Q: What does ML-r²SCAN give for Y2Ti3Au (space group R3m)?
A: The real part of the dielectric function at 633 nm is -4.3.

Task: estimate the ML-r²SCAN result for CaPt4Au (space group F-43m).
Answer: real part of the dielectric function at 633 nm -7.2

Q: What does ML-r²SCAN give for EuInAgPd2 (space group Pnma)?
A: The real part of the dielectric function at 633 nm is -6.9.

Q: What does ML-r²SCAN give for SrMg3Ga2Sn2Pt12Au4 (space group R-3m)?
A: The real part of the dielectric function at 633 nm is -5.2.

Q: What does ML-r²SCAN give for Si16C15N (space group Pc, no. 7)?
A: The real part of the dielectric function at 633 nm is 6.6.

Q: What does ML-r²SCAN give for HfNi4Zn (space group F-43m)?
A: The real part of the dielectric function at 633 nm is -8.7.

Task: estimate the ML-r²SCAN result for MnCo2Ga4 (space group I4/mmm, no. 139).
Answer: real part of the dielectric function at 633 nm 1.1

Task: estimate the ML-r²SCAN result for Hf9Ta7N24 (space group R-3).
Answer: real part of the dielectric function at 633 nm 11.7

Q: What does ML-r²SCAN give for LaAu2InGa (space group P4/nmm, no. 129)?
A: The real part of the dielectric function at 633 nm is -5.0.

Q: What does ML-r²SCAN give for LaNiPt2Co (space group P4/mmm, no. 123)?
A: The real part of the dielectric function at 633 nm is 1.4.

Task: estimate the ML-r²SCAN result for BaAl7 (space group Fm-3m, no. 225).
Answer: real part of the dielectric function at 633 nm -26.9

Task: estimate the ML-r²SCAN result for Ti3Co (space group Cmcm).
Answer: real part of the dielectric function at 633 nm 1.3

Q: What does ML-r²SCAN give for CaAg6Te6 (space group Immm, no. 71)?
A: The real part of the dielectric function at 633 nm is 4.2.

Q: What does ML-r²SCAN give for YAl3Si (space group I4mm, no. 107)?
A: The real part of the dielectric function at 633 nm is -6.4.

Task: estimate the ML-r²SCAN result for ScCoLiSi (space group F-43m, no. 216).
Answer: real part of the dielectric function at 633 nm 6.2

Q: What does ML-r²SCAN give for Ta4W3Rh (space group Pmmm, no. 47)?
A: The real part of the dielectric function at 633 nm is -5.5.

Q: What does ML-r²SCAN give for YMgGa4 (space group Immm, no. 71)?
A: The real part of the dielectric function at 633 nm is -1.4.

Q: What does ML-r²SCAN give for Ba2IrPtMn4 (space group Amm2)?
A: The real part of the dielectric function at 633 nm is 1.2.

Q: What does ML-r²SCAN give for Pd6RhGa2 (space group P-62m, no. 189)?
A: The real part of the dielectric function at 633 nm is -7.9.

Q: What does ML-r²SCAN give for Ho2PdAl4Si3 (space group P-4m2, no. 115)?
A: The real part of the dielectric function at 633 nm is -3.7.

Q: What does ML-r²SCAN give for MnCo2Al4 (space group I4/mmm, no. 139)?
A: The real part of the dielectric function at 633 nm is -0.8.

Task: estimate the ML-r²SCAN result for Al2VCoAs (space group I-42m, no. 121).
Answer: real part of the dielectric function at 633 nm 9.4

Q: What does ML-r²SCAN give for LuTl4ZnIn2Sb (space group P2/c, no. 13)?
A: The real part of the dielectric function at 633 nm is -22.8.

Task: estimate the ML-r²SCAN+rVV10 result for Ca3YCu4Ge2Te8 (space group Imm2, no. 44).
Answer: real part of the dielectric function at 633 nm 12.2

Task: estimate the ML-r²SCAN result for Sr4Te7Rh16Se (space group P42/mnm).
Answer: real part of the dielectric function at 633 nm -3.1

Q: What does ML-r²SCAN give for Sr4AlSn (space group P4/mmm)?
A: The real part of the dielectric function at 633 nm is 0.3.

Q: What does ML-r²SCAN give for Sn2MgRh3Al4 (space group P-4m2)?
A: The real part of the dielectric function at 633 nm is -6.1.

Task: estimate the ML-r²SCAN result for YbZn2Mg20 (space group Fd-3m, no. 227).
Answer: real part of the dielectric function at 633 nm -30.7

Q: What does ML-r²SCAN give for Ti3NbB (space group Pm-3m, no. 221)?
A: The real part of the dielectric function at 633 nm is 2.8.

Task: estimate the ML-r²SCAN result for LiFeRhSn (space group F-43m).
Answer: real part of the dielectric function at 633 nm 0.5

Q: What does ML-r²SCAN give for Co2ZnAl (space group Fm-3m)?
A: The real part of the dielectric function at 633 nm is -4.6.

Q: What does ML-r²SCAN give for Zn3Al (space group Pm-3n, no. 223)?
A: The real part of the dielectric function at 633 nm is -39.6.